Surrogate-model predictions (not first-principles results):

When amorphous Ni94La6 oxynitride with 42% N is calculated with ML-r2SCAN+rVV10 (remark: a learned potential made the glass), the material density is 6.03 g cm⁻³. When a-SiTiZrO$_{x}$ (Si:Ti:Zr = 88:6:6) is calculated with ML-r2SCAN+rVV10 (remark: a learned potential made the glass), the material density is 2.41 g cm⁻³.